Learned estimates of DFT results for possibly hypothetical materials

With ML-r2SCAN, we obtain for a neutral Ti vacancy in NdTi2 (space group Fd-3m) (Ti-rich) an E_f of 1.37 eV.
Calculations on the (01-12) surface of Ra6Y2W3O18 (space group R-3m) (from the bulk band edges) with ML-HSE06 yield an IP of 4.93 eV.
With ML-HSE06, we obtain for PdBa2O4 (space group I4/mmm) an estimated electronic band gap of 0.00 eV.
Calculations on N on O's site in LaNbO4 (space group I41/a) (in the growth that favours it most) with ML-r2SCAN with HSE06 band edges (remark: further charges may be stable) yield a formation energy for EF in the middle of the band gap of 1.74 eV.
Calculations on Cr2La2GeAs (space group P-3m1) with ML-r2SCAN yield an estimated electronic band gap of 0.00 eV.
Calculations on SrV on amorphous HfSiO4 with 2 O/nm² between them with ML-r2SCAN (remark: a learned potential made the glass; this method failed a lab check) yield a WF_eff of 3.65 eV.
Calculations on Au3Os deposited on HfO2 with ML-r2SCAN (remark: a learned potential made the glass) yield an unrelaxed work of separation of 0.70 J/m^2.
Calculations on VCdLiO4 (110) (space group Cmcm) (from the bulk band edges) with ML-r2SCAN yield an IP of 6.89 eV.
With ML-r2SCAN, we obtain for NbHfO4 (space group P21212) an estimated electronic band gap of 0.26 eV.
Calculations on VH2 on an AlP(110) substrate with ML-r2SCAN with HSE06 band edges (remark: this method failed a lab check) yield a Schottky barrier Φn of 0.56 eV.
Calculations on P and W on each other's sites in Mg3WP4 (space group P-1) (charge: 0) with ML-r2SCAN+rVV10 yield an energy required to interchange two atoms on nearby lattice sites of 2.64 eV.
With ML-r2SCAN with HSE06 band edges, we obtain for Co substituting for Sr (CoSr) in SrMg3O4 (space group P4/mmm) (remark: further charges may be stable) a (+/0) defect level above the top of the valence band of 1.50 eV.
Calculations on MoAsO4F (110) (space group C2/c) (from the bulk band edges) with ML-r2SCAN+U yield an IP of 8.49 eV.
With ML-r2SCAN, we obtain for Sc24Zn5Ir15PdAu3 (space group Cm) a formation energy per atom of -0.90 eV atom⁻¹.
Calculations on ordered ZnSi0.5Sn0.5P2 (space group P-1) (temperature: 300) with ML-r2SCAN yield an average lattice thermal conductivity κL at room temperature without isotope scattering (Boltzmann transport equation, r2SCAN) of 24.3 W/(m K).
Calculations on Mg2PbO4 (210) (space group P4122) with ML-r2SCAN+D4 yield an IP of 6.00 eV.